These calculated values have been blurred a little, so none is exact

polar orthorhombic hafnium oxide [Pca2_1], Hf-site Sc adjacent to the O vacancy by approximate HSE06 -> binding energy (positive if they attract) (Sc_Hf(-1) + v_O(+1) → Sc_Hf–v_O(0)) 0.63 eV
β-gallium oxide [C2/m], Cl–vacancy pair moving on the O sublattice, 1+ charge state by approximate r2SCAN -> migration barrier (along [0 1 0]) 3.9 eV